Q: What does ML-r2SCAN on a learned potential's paths give for Zr migration by the interstitial mechanism in Zr3Al (P63/mmc) (path: the easiest)?
A: The migration energy ΔEm is 0.45 eV.

Q: What does ML-r2SCAN on a learned potential's paths give for interstitial W (W(i)) diffusion in Pt4W (I4/m) (path: the easiest)?
A: The migration energy ΔEm is 1.21 eV.

Task: estimate the ML-r2SCAN on a learned potential's paths result for Sc migration by the interstitial mechanism in Sc3La2Si3 (Cmcm) (path: the easiest).
Answer: migration energy ΔEm 0.64 eV

Q: What does ML-HSE06 on a learned potential's paths give for interstitial Cu (Cu(i)) diffusion in CuLaSe2 (P2_1/c) (ion charge: 2, path: the easiest)?
A: The migration energy ΔEm is 0.31 eV.